Estimates, from a fitted model

# ML-estimated forbidden gap [electron volts]; ML-estimated thermal conductivity [W/(m K)]; ML-estimated static relative permittivity; ML-estimated Debye temperature [K]; ML-estimated shear modulus [GPa]
KNb₃S₂O₁₂, 3.4, 2.10, 26.2, 358, 31
LaMoB4, 0.40, 10.8, 27.6, 662, 150
Sn₀.₉₆Ge₀.₀₄Se, 0.9, 1.24, 38.0, 191, 18
Ag₀.₉₂Cu₀.₀₈Cd₄P₃, 1.0, 2.14, 21.0, 229, 27
K₂HgGeSe₄, 2.3, 0.62, 10.2, 163, 11
YbNaTe₂, 1.5, 1.26, 13.6, 167, 17
Cd₂YInTe₅, 1.2, 0.73, 14.9, 167, 15
Ta₂CrWI₂O₁₄, 2.6, 1.72, 19.3, 321, 44